{"compound": "BaIn2HfN4", "space_group": "#114", "system": "(212)-oriented surface, from the bulk band edges", "method": "ML-hybrid DFT (HSE06)", "ionization potential [eV]": 4.13}
{"compound": "Cs2Se2S", "space_group": "Pmn21", "system": "(010) surface, from the bulk band edges", "method": "ML-hybrid DFT (HSE06)", "ionization potential [eV]": 3.99}
{"compound": "K3GdSc2O6", "space_group": "#12", "method": "ML-DFT (r2SCAN)", "electronic permittivity": 3.63}
{"compound": "interface of β-Ga0.75Al1.25O3 with β-Ga1.25Al0.75O3, pseudomorphic on β-In0.5Ga1.5O3(−201)", "method": "an ML model of a dielectric-dependent hybrid + spin-orbit coupling", "remark": "this method failed a lab check", "hole barrier from the first layer into the second [eV]": -0.15}
{"compound": "interface of BiSc0.5Al0.5O3 with Ca0.5Sr0.5HfO3, pseudomorphic on GdScO3(001)", "method": "an ML model of a dielectric-dependent hybrid + spin-orbit coupling", "remark": "this method failed a lab check", "electron barrier from the first layer into the second [eV]": 1.98}
{"compound": "interface of β-Ga2O3 with β-Ga1.75Al0.25O3, pseudomorphic on β-Al1.25In0.25Ga0.5O3(−201)", "method": "an ML model of a dielectric-dependent hybrid + spin-orbit coupling", "remark": "this method failed a lab check", "hole barrier from the first layer into the second [eV]": 0.02}
{"compound": "amorphous SiO2/HfO2 with a mixed-oxide dipole layer (75% Sc, 25% La)", "method": "ML-DFT (r2SCAN)", "remark": "a learned potential made the glass; this method failed a lab check; the HfO2 is largely crystalline", "threshold shift [V]": -0.282}
{"compound": "boron in aluminum at 550 K", "method": "ML-DFT (r2SCAN)", "free energy of segregation to grain boundaries [eV]": -0.82}